Surrogate-model predictions

compound	method	remark	work of separation W_sep [J m-2]
Pm-3m CuAu3(100) on I4/mcm Hf2Si(211)	ML-predicted r2SCAN+rVV10	-	3.59
P63/mmc Ru(0001) on C2/m TaSb2(10-1)	ML-predicted r2SCAN+rVV10	-	2.58
R-3m Ba2NF(01-12) on R-3m Ge4As2Te7(0001)	ML-predicted r2SCAN+rVV10	-	0.49
P6/mmm NdGa2(0001) on Fm-3m ZrO2(111)	ML-predicted r2SCAN+rVV10	this method failed a lab check: work of separation	1.44
Fm3̄m CdF₂ (110) on a Fm3̄m MgS (100) substrate	ML-predicted r2SCAN+rVV10	-	1.31
Y(0001) on Ta-ended Ta2AlC(0001) (211 MAX structure)	ML-predicted r2SCAN+rVV10	this method has passed no lab check, and failed one on pairs that react	3.42
Pm3̄m LaZn (110) on a R3̄m RbHoO₂ (101̄4) substrate	ML-predicted r2SCAN+rVV10	this method failed a lab check: work of separation	1.23
Fm3̄m Co₂FeAl (111) on a Pm3̄n V₃Sn (100) substrate	ML-predicted r2SCAN+rVV10	-	4.98
Pm-3m CuAu3(100) on F-43m ZnS(100)	ML-predicted r2SCAN+rVV10	this method failed a lab check: work of separation	1.27
Pb(111) on Ni2Si(100) (Co2Si structure)	ML-predicted r2SCAN+rVV10	this method has passed no lab check, and failed one on pairs that react	1.85
P3121 IrGe4(10-11) on P42/mnm SnO2(100)	ML-predicted r2SCAN+rVV10	this method failed a lab check: work of separation	1.25
I4₁/amd Sn (110) on a Cmcm ScGe (010) substrate	ML-predicted r2SCAN+rVV10	-	1.44
Im3̄m Ta (100) on a P4₂/mnm MoO₂ (001) substrate	ML-predicted r2SCAN+rVV10	-	3.77
interface between RuAl (110) and N-terminated Ta₂N (0001)	ML-predicted r2SCAN+rVV10	this method has passed no lab check, and failed one on pairs that react	2.86
P4/mbm YB₄ (100) on an I4₁/a BaMoO₄ (112) substrate	ML-predicted r2SCAN+rVV10	this method failed a lab check: work of separation	1.21
Pnnm Pd2B(110) on Fm-3m CeO2(110)	ML-predicted r2SCAN+rVV10	this method failed a lab check: work of separation	1.17
Pm3̄m ZrRh₃ (100) on a P4₁2₁2 MgAs₄ (100) substrate	ML-predicted r2SCAN+rVV10	this method failed a lab check: work of separation	3.2
Pnma Nb₂C (100) on a P4₁2₁2 TeO₂ (101) substrate	ML-predicted r2SCAN+rVV10	this method failed a lab check: work of separation	3.35
P6₃/mmc MgMoN₂ (0001) on a P6₃/mmc BN (0001) substrate	ML-predicted r2SCAN+rVV10	-	0.6
Pm3̄m LiTl (100) on a Fm3̄m PrH₂ (111) substrate	ML-predicted r2SCAN+rVV10	-	1.16
F4̄3m ScPtSb (100) on an I4̄2m Cu₂HgSiTe₄ (001) substrate	ML-predicted r2SCAN+rVV10	-	1.29
P6₃/mmc Nb₂GaC (0001) on a Pnma BaCO₃ (100) substrate	ML-predicted r2SCAN+rVV10	this method failed a lab check: work of separation	1.5
Pm3̄m ScAl₃ (110) on a Pm3̄m YbPd (111) substrate	ML-predicted r2SCAN+rVV10	-	3.17
Pm3̄m LuPd (100) on an I4₁md NbAs (103) substrate	ML-predicted r2SCAN+rVV10	-	3.13
Pnma CoB (210) on a P4mm PbTiO₃ (100) substrate	ML-predicted r2SCAN+rVV10	this method failed a lab check: work of separation	1.58
Cc Ga2Se3(010) on R-3m RbNdO2(10-14)	ML-predicted r2SCAN+rVV10	-	0.82
I4̄ Zr₃Te (100) on a Pm3̄n Mo₃Ga (100) substrate	ML-predicted r2SCAN+rVV10	-	3.84
Pmmn Cu3Al(100) on P-3m1 Ti2O(0001)	ML-predicted r2SCAN+rVV10	-	3.96
P6/mmm NbAu₂ (112̄0) on a P6/mmm TiB₂ (101̄2) substrate	ML-predicted r2SCAN+rVV10	-	3.8
interface between Pd (001) and AlPO₄ (101̄2)	ML-predicted r2SCAN+rVV10	this method failed a lab check: a work of adhesion's change between two substrates	0.8
Fm3̄m Au (100) on a Pnma InSbS₃ (001) substrate	ML-predicted r2SCAN+rVV10	this method failed a lab check: work of separation	0.66
Pm3̄m VTc (100) on a P6₃/m Nb₃S₄ (101̄0) substrate	ML-predicted r2SCAN+rVV10	-	2.75